Surrogate-model predictions

ML-estimated hybrid DFT (HSE06) gives a complex of a Sn atom occupying a Si lattice site and a Zr atom occupying a Si lattice site (Sn_{Si}–Zr_{Si}) in β-Si3N4 [#176] (remark: shallow levels aren't counted) a (0/2-) charge transition level above the VBM of 3.99 eV.
estimated hybrid DFT (HSE06) predicts that a complex of a Mo atom occupying a Ga lattice site and a Sn atom occupying a Ga lattice site (Mo_{Ga}–Sn_{Ga}) in beta-Ga2O3 [#12] (remark: shallow levels aren't counted) has a (3+/2+) charge transition level above the VBM of 1.71 eV.
surrogate hybrid DFT (HSE06) predicts that a complex of a N atom occupying an O lattice site and K at an interstitial site (N_{O}–K_{i}) in ZnO (remark: shallow levels aren't counted) has a (4+/+) charge transition level above the VBM of 0.09 eV.
estimated hybrid DFT (HSE06) gives a complex of a C atom occupying an O lattice site and Cu at an interstitial site (C_{O}–Cu_{i}) in sapphire (Al2O3) (remark: shallow levels aren't counted) a (5+/4+) charge transition level above the VBM of 1.23 eV.
ML-hybrid DFT (HSE06) gives a complex of a C atom occupying an O lattice site and K at an interstitial site (C_{O}–K_{i}) in monoclinic HfO2 [#14] (remark: shallow levels aren't counted) a (2+/0) charge transition level above the VBM of 2.72 eV.
ML-estimated hybrid DFT (HSE06) predicts that a complex of a K atom occupying a Si lattice site and a Te atom occupying a C lattice site (K_{Si}–Te_{C}) in 4H-SiC [#186] (remark: shallow levels aren't counted) has a (2+/+) charge transition level above the VBM of 0.3 eV.
ML-estimated hybrid DFT (HSE06) predicts that a complex of a Ru atom occupying a Si lattice site and Cr at an interstitial site (Ru_{Si}–Cr_{i}) in zinc-blende SiGe (an ordered alloy) (remark: shallow levels aren't counted) has a (0/-) charge transition level above the VBM of 1.02 eV.
estimated hybrid DFT (HSE06) predicts that In on Zr's site next to Y on Zr's site in monoclinic ZrO2 [P21/c] (remark: shallow levels aren't counted) has a (0/2-) charge transition level above the VBM of 1.17 eV.
ML-predicted hybrid DFT (HSE06) gives Ag on Al's site next to interstitial N in wurtzite AlN [P63mc] (remark: shallow levels aren't counted) a (2-/3-) charge transition level above the VBM of 4.14 eV.
surrogate hybrid DFT (HSE06) gives a complex of a vacancy on the As sublattice and F at an interstitial site (V_{As}–F_{i}) in GaAs (remark: shallow levels aren't counted) a (0/2-) charge transition level above the VBM of 1.17 eV.
ML-hybrid DFT (HSE06) gives a complex of a P atom occupying a Zr lattice site and a native O interstitial (P_{Zr}–O_{i}) in HfZrO4 [#7] (an ordered alloy) (remark: shallow levels aren't counted) a (3-/5-) charge transition level above the VBM of 5.24 eV.
ML-hybrid DFT (HSE06) gives Si on F's site next to interstitial C in CaF2 [Fm-3m] (remark: shallow levels aren't counted) a (+/0) charge transition level above the VBM of 5.11 eV.
surrogate hybrid DFT (HSE06) gives a complex of a Na atom occupying a Zn lattice site and vanadium at an interstitial site in InGaZnO4 [#10] (an ordered alloy) (remark: shallow levels aren't counted) a (2+/+) charge transition level above the VBM of 2.19 eV.
estimated hybrid DFT (HSE06) gives a complex of a N atom occupying a S lattice site and a P atom occupying a Zn lattice site (N_{S}–P_{Zn}) in zinc-blende ZnS [#216] (remark: shallow levels aren't counted) a (0/2-) charge transition level above the VBM of 2.97 eV.
estimated hybrid DFT (HSE06) predicts that a complex of an Al atom occupying a Ce lattice site and a P atom occupying an O lattice site (Al_{Ce}–P_{O}) in ceria (CeO2) (remark: shallow levels aren't counted) has a (7+/6+) charge transition level above the VBM of 0.02 eV.
estimated hybrid DFT (HSE06) gives a complex of a substitutional O dopant and Mn at an interstitial site (O_{C}–Mn_{i}) in cubic diamond (C) (remark: shallow levels aren't counted) a (+/0) charge transition level above the VBM of 2.94 eV.
surrogate hybrid DFT (HSE06) gives a complex of a C atom occupying a W lattice site and a Hf atom occupying a W lattice site (C_{W}–Hf_{W}) in tungstenite (WS2) [#194] (remark: shallow levels aren't counted) a (2-/3-) charge transition level above the VBM of 1.45 eV.
ML-estimated hybrid DFT (HSE06) predicts that a complex of a Ca atom occupying a La lattice site and H at an interstitial site (Ca_{La}–H_{i}) in hexagonal La2O3 [#164] (remark: shallow levels aren't counted) has a (+/0) charge transition level above the VBM of 0.61 eV.
ML-predicted hybrid DFT (HSE06) gives Al on Si's site next to Cl on Si's site in diamond cubic Si [Fd-3m] (remark: shallow levels aren't counted) a (2+/+) charge transition level above the VBM of 0.57 eV.
ML-hybrid DFT (HSE06) gives a complex of a Fe atom occupying a Ti lattice site and a Ge atom occupying a Ti lattice site (Fe_{Ti}–Ge_{Ti}) in rutile TiO2 (remark: shallow levels aren't counted) a (+/0) charge transition level above the VBM of 0.7 eV.
ML-predicted hybrid DFT (HSE06) predicts that a complex of a substitutional Bi dopant and vanadium at an interstitial site in Ge (remark: shallow levels aren't counted) has a (+/0) charge transition level above the VBM of 0.59 eV.
ML-estimated hybrid DFT (HSE06) predicts that Fe on In's site next to Hf on In's site in bixbyite In2O3 [Ia-3] (remark: shallow levels aren't counted) has a (+/0) charge transition level above the VBM of 2.04 eV.
ML-predicted hybrid DFT (HSE06) predicts that a complex of a P atom occupying a Sn lattice site and a vacancy on the Sn sublattice (P_{Sn}–V_{Sn}) in romarchite (SnO) (remark: shallow levels aren't counted) has a (0/-) charge transition level above the VBM of 0.04 eV.
ML-predicted hybrid DFT (HSE06) predicts that a complex of a Hf atom occupying a Si lattice site and a S atom occupying an O lattice site (Hf_{Si}–S_{O}) in alpha-quartz SiO2 [#154] (remark: shallow levels aren't counted) has a (+/0) charge transition level above the VBM of 2.15 eV.
estimated hybrid DFT (HSE06) gives a complex of a Sc atom occupying a Ga lattice site and a native N interstitial (Sc_{Ga}–N_{i}) in GaN (remark: shallow levels aren't counted) a (+/0) charge transition level above the VBM of 1.69 eV.
estimated hybrid DFT (HSE06) predicts that a complex of a Ga atom occupying a Mg lattice site and a Zn atom occupying a Mg lattice site (Ga_{Mg}–Zn_{Mg}) in MgO (remark: shallow levels aren't counted) has a (+/-) charge transition level above the VBM of 5.63 eV.
estimated hybrid DFT (HSE06) gives a complex of a Te atom occupying a S lattice site and an Y atom occupying a Mo lattice site (Te_{S}–Y_{Mo}) in 2H-MoS2 (remark: shallow levels aren't counted) a (0/-) charge transition level above the VBM of 0.32 eV.
ML-predicted hybrid DFT (HSE06) predicts that a complex of a F atom occupying a Sb lattice site and a Sn atom occupying a Ga lattice site (F_{Sb}–Sn_{Ga}) in GaSb (remark: shallow levels aren't counted) has a (+/-) charge transition level above the VBM of 0.42 eV.
ML-estimated hybrid DFT (HSE06) predicts that a complex of a vacancy on the W sublattice and Na at an interstitial site (V_{W}–Na_{i}) in 2H-WSe2 [#194] (remark: shallow levels aren't counted) has a (-/2-) charge transition level above the VBM of 0.92 eV.
ML-hybrid DFT (HSE06) gives interstitial K next to interstitial Zn in zinc-blende ZnSe [F-43m] (remark: shallow levels aren't counted) a (3+/+) charge transition level above the VBM of 1.58 eV.
ML-estimated hybrid DFT (HSE06) gives a complex of a Si atom occupying a B lattice site and a Sn atom occupying a B lattice site (Si_{B}–Sn_{B}) in hexagonal BN (remark: shallow levels aren't counted) a (0/-) charge transition level above the VBM of 4.31 eV.
surrogate hybrid DFT (HSE06) predicts that a complex of a C atom occupying a B lattice site and a Zr atom occupying a B lattice site (C_{B}–Zr_{B}) in zinc-blende BAs (remark: shallow levels aren't counted) has a (+/0) charge transition level above the VBM of 1.05 eV.